{"compound": "rhombohedral MgGa2SnO6", "space_group": "R3, no. 146", "method": "ML-r2SCAN", "mh* (DOS) [m0]": 14}
{"compound": "orthorhombic Sr15Rh8C9", "space_group": "Fdd2, no. 43", "method": "ML-r2SCAN", "reflectance at 450 nm [%]": 36}
{"compound": "orthorhombic LaGa3Ni2Au", "space_group": "Cmcm, no. 63", "method": "ML-r2SCAN", "ρ0 × λ [×10⁻¹⁶ Ω m²]": 14}
{"compound": "HfSiPd5W", "space_group": "Pnma", "method": "ML-r2SCAN", "worst-axis resistivity scaling figure of merit ρ0 × λ [×10⁻¹⁶ Ω m²]": 34}